Properties predicted by machine learning for materials that may not exist.

| Crystal | Symmetry | Functional | Normal-incidence reflectivity from ε∞ |
|---|---|---|---|
| In2Sr2O2Se3 | P-1 | ML-hybrid DFT (HSE06) | 0.149 |
| Mo3Na2F20 | P-3 | ML-hybrid DFT (HSE06) | 0.0371 |
| MoMgF5 | C2/c | ML-hybrid DFT (HSE06) | 0.0373 |
| Mg2TeO | R3m | ML-r2SCAN and r2SCAN+rVV10 | 0.151 |
| W4AlAuS8 | F-43m | ML-r2SCAN and HSE06 | 0.277 |
| SrBaGe3O8 | R-3m | ML-DFT (r2SCAN) | 0.085 |
| HgSn2V4O13 | Cm | ML-hybrid DFT (HSE06) | 0.135 |
| Tb(OLi)2F | P21/m | ML-DFT (r2SCAN) | 0.075 |
| CaHg2P2 | P-3m1 | ML-hybrid DFT (HSE06) | 0.315 |
| Ruddlesden-Popper Ni2K3F7 | - | ML-hybrid DFT (HSE06) | 0.0368 |
| NaSiN2H | Pbcm | ML-hybrid DFT (HSE06) | 0.079 |
| SnIrNb | F-43m | ML-DFT (r2SCAN) | 0.403 |